formula & symmetry & case & method & energy cost of swapping two nearby atoms [eV] \\
\hline
Al13Tl3BS22 & P2 & Tl–Al antisite pair, charge: 0 & ML-r²SCAN+rVV10 & 1.24 \\
LaMgSb & P63/mmc & Mg–Sb antisite pair, charge: 0 & ML-r²SCAN+rVV10 & 1.76 \\
TiAg3Pd12 & P4/mmm & Ag–Pd antisite pair, charge: 0 & ML-DFT (r2SCAN) & -0.12 \\
Sc3Pt & P63/mmc & Pt–Sc antisite pair, charge: 0 & ML-DFT (r2SCAN) & 2.34 \\
Hf2V3Rh & R-3m & Hf–Rh antisite pair, charge: 0 & ML-DFT (r2SCAN) & 2.19 \\
In4AsP3 & P-43m & As and In on each other's sites, charge: 0 & ML-r²SCAN+rVV10 & 3.11 \\
RbCr3Ge2TeSe4 & P21/c & Te–Se antisite pair, charge: 0 & ML-r²SCAN+rVV10 & 0.19 \\
Cs2Ca11Ga3BiSb10 & Pc & Ca–Ga antisite pair, charge: 0 & ML-r²SCAN+rVV10 & 1.72 \\
CuGeO3 (copper germanate) & R-3 & Cu–Ge antisite pair, charge: 0 & ML-DFT (r2SCAN) & 3.60 \\
Sr3PdGa10O20 & C2/m & Sr and Pd on each other's sites, charge: 0 & ML-DFT (r2SCAN) & 3.93 \\
PtAlNbO6 & P2/m & Al–Nb antisite pair, charge: 0 & ML-DFT (r2SCAN) & 0.30 \\
Ba3SrRu3O10 & Pmmm & Ru–Ba antisite pair, charge: 0 & ML-DFT (r2SCAN) & 5.43 \\
Ru6Ge5 & C2/m & Ru–Ge antisite pair, charge: 0 & ML-DFT (r2SCAN) & 1.19 \\
Au3Sn & P63/mmc & Au and Sn on each other's sites, charge: 0 & ML-DFT (r2SCAN) & 0.66 \\
Ni4GaAl & C2/m & Ni–Ga antisite pair, charge: 0 & ML-DFT (r2SCAN) & 0.62 \\
La2OsSe & R-3m & Se–La antisite pair, charge: 0 & ML-r²SCAN+rVV10 & 6.59 \\
Zr6CoIn2 & P-62m & In–Zr antisite pair, charge: 0 & ML-DFT (r2SCAN) & 1.23 \\
SrAl4SnAs5P & P21/m & As and Al on each other's sites, charge: 0 & ML-r²SCAN+rVV10 & 2.53 \\
BaSrRuNbO6 & F-43m & Nb–Ba antisite pair, charge: 0 & ML-DFT (r2SCAN) & 5.79 \\
Ag2MgGeSeS3 & Cm & Mg–Ag antisite pair, charge: 0 & ML-DFT (r2SCAN) & 0.30 \\
trirutile V2WO6 & - & V–W antisite pair, charge: 0 & ML-r²SCAN+U & 0.87 \\
Sr2GaMoO6 & P21/c & Ga–Mo antisite pair, charge: 0 & ML-r²SCAN+U & 0.37 \\
C6H4BrNO & P21/c & C and H on each other's sites, charge: 0 & ML-DFT (r2SCAN) & 1.34 \\
Mg2Pt5B & I4mm & Pt–Mg antisite pair, charge: 0 & ML-DFT (r2SCAN) & 1.96 \\
Ti2Zn2In & P4/m & Ti–Zn antisite pair, charge: 0 & ML-DFT (r2SCAN) & 1.20 \\
In2Ni3PdRu2C2 & P4/mmm & C–Ru antisite pair, charge: 0 & ML-DFT (r2SCAN) & 4.22 \\
LuVO4 & C2/m & Lu and V on each other's sites, charge: 0 & ML-DFT (r2SCAN) & 4.14 \\
Cr3RuRh4 & I4/mmm & Rh–Ru antisite pair, charge: 0 & ML-DFT (r2SCAN) & -0.11 \\
BaAcAl3O7 & Cmm2 & Ac–Ba antisite pair, charge: 0 & ML-DFT (r2SCAN) & 0.11 \\
Hf3Co & Pm-3n & Co and Hf on each other's sites, charge: 0 & ML-DFT (r2SCAN) & 1.63 \\
AuZnTi(PO4)3 & C2/c & Au–Ti antisite pair, charge: 0 & ML-DFT (r2SCAN) & 2.47 \\
Ba3SrAu & Pm-3m & Ba–Au antisite pair, charge: 0 & ML-DFT (r2SCAN) & 1.91 \\